A fitted model's guesses

## Ta3RhRu2 (space group Pm, no. 6)
ML-r²SCAN results
shear modulus: 85 GPa

## I41/amd YSi2(001) on R-3m Bi2Se3(0001)
ML-r2SCAN+rVV10 with HSE06 band edges results
remark: this method failed a lab check
electron barrier: -0.83 eV

## EuCa2O3 (space group P-3m1, no. 164)
ML-r2SCAN+rVV10 results
bulk modulus: 119 GPa

## Zr3In on ZnO(0001)
ML-r²SCAN results
interface energy: -5.74 J/m²

## V3La2C5 (space group Cmcm, no. 63), (150) surface
ML-r²SCAN results
work function: 2.94 eV

## I4/mmm Pt2Si(101) on Fm-3m Cu(110), fit 3
ML-r2SCAN+rVV10 results
remark: this method failed a lab check
work of separation: 2.96 J/m²

## LaScO3(010)–Al(111) interface
ML-r2SCAN+rVV10 results
remark: this method failed a lab check
work of separation: 1.43 J/m²

## film of ScPt3(100) [Pm-3m] on RuSi(100) [P213]
ML-r2SCAN+rVV10 results
remark: this method failed a lab check
work of separation: 4.05 J/m²

## RbIO3(11-20) [R3m]/WSe2(0001) [P63/mmc] heterostructure
ML-r2SCAN+rVV10 with HSE06 band edges results
valence offset (film less substrate): -1.56 eV

## Mg3As2O8 (space group Cmce, no. 64), V_Mg migration, ion charge: 2, path: the easiest
ML-HSE06 on a learned potential's paths results
migration barrier: 1.08 eV

## V4Hf3O16 (space group P-1, no. 2)
ML-r2SCAN+U results
energy of formation: -2.93 eV per atom

## LiF(100) [Fm-3m]/LaYO3(100) [Pnma] heterostructure
ML-r2SCAN+rVV10 with HSE06 band edges results
valence offset (film less substrate): -3.50 eV